Wherever a method is named below, the value is a machine-learned estimate of what it would give, not a calculation or measurement. Some random noise has been added.

With ML-predicted r2SCAN meta-GGA, the interfacial segregation energy (energy at the preferred interface site, taking the semiconductor interior as zero) for the Li_i defect sitting between the GdSi₂ film and the Si (110) surface (remark: an idealized interface) is about -0.3 eV.
Going by ML-predicted HSE06 hybrid DFT, the E_bind (neutral defects, > 0 is attractive) for a defect pair of an As substitutional on Si and a Ba substitutional on Si in β-silicon nitride should be about 5.0 eV.
For the Co-Sb pair (Coᵢ–Sb_Ti) in anatase (TiO₂), the Eb for neutral pair from neutral constituents (positive if bound) at the ML-predicted HSE06 hybrid DFT level of theory is 0.1 eV.
In this work, the binding energy (positive if they attract) (between neutral defects) for interstitial vanadium next to interstitial vanadium in zinc-blende SiGe (F4̄3m, ordered arrangement of the alloy atoms) at the ML-predicted HSE06 hybrid DFT level is about 1.13 eV.
The total cluster binding energy for the dopant-decorated vacancy SiBi2V in Ge (remark: all defects neutral), according to ML-predicted HSE06 hybrid DFT, is about 3.20 eV.
In this work, the relaxed separation energy per unit area for an interface holding Mn at 1.62 monolayer coverage between Sb (0001) and KMgF₃ (110) (cubic perovskite type) (remark: not checked against measurements) at the ML-predicted r2SCAN meta-GGA level is 0.4 J m⁻².
The interstitial-to-cluster binding energy obtained with ML-predicted HSE06 hybrid DFT for Mo at an interstitial site added to a vacant site bordered by four Se in substitutional positions in diamond cubic Si (Fd-3m) (remark: all defects neutral) is about 0.3 eV.
ML-predicted r²SCAN+rVV10 | a film of Pt (111) on LiNbO₃ (11-20) (lithium niobate type) with Cl at a coverage of 0.42 ML at the interface (remark: this method failed a lab check: a work of adhesion's change between two substrates) | relaxed separation work | 0.6 J m⁻²
Turning to the B-on-Si substitution at the buried interface of Hf₂Au-covered SiGe (110) (remark: an idealized interface), the ML-predicted r2SCAN meta-GGA segregation energy (dopant energy at the best interface site minus that inside the semiconductor) amounts to about -1.28 eV.
Going by ML-predicted r²SCAN+rVV10, the separation energy per unit area (after relaxation, impurity kept on the side that minimizes the energy) for Co (0001) bonded to TiO₂ (101) (rutile structure) with F at 4.0 atoms per nm² in between (remark: this method failed a lab check: a work of adhesion's change between two substrates) should be 1.02 J m⁻².
ML-predicted r2SCAN meta-GGA puts the segregation energy (minimum dopant energy over interface sites minus its energy within the semiconductor) for interstitial B at the Ge (100) face beneath a layer of a-Ga₂O₃ (remark: an idealized interface; a learned potential made the glass) at -5.4 eV.
The ML-predicted r²SCAN+rVV10 number for the relaxed separation work (lower of the values for leaving the impurity on the film or on the substrate) of the Cu₃Au (111)-on-IrO₂ (110) (rutile type) interface carrying S at an areal density of 5.8 nm^-2 (remark: this method has passed no lab check, and failed one on pairs that react) is about 1.0 J m⁻².
The short answer is that the ML-predicted HSE06 hybrid DFT pairing energy (positive = bound) for neutral defects for the (Au_Si–C_Si) defect complex in diamond cubic elemental silicon (Fd-3m) is about 0.3 eV.
We consider K (110) on B-terminated Ta₂B (001) (CuAl2 type) with 3.0 atoms/nm² of Ti where the two meet (remark: this method has passed no lab check, and failed one on pairs that react), for which the ML-predicted r²SCAN+rVV10 work of adhesion (energy per area to part the interface into relaxed surfaces, leaving the impurity where the energy is lower) is 1.1 J m⁻².
Note that the ML-predicted HSE06 hybrid DFT binding energy E_b (neutral pair from neutral constituents, > 0 is attractive) for the (W_i–Au_Sn) defect complex in rutile SnO2 is 4.4 eV.
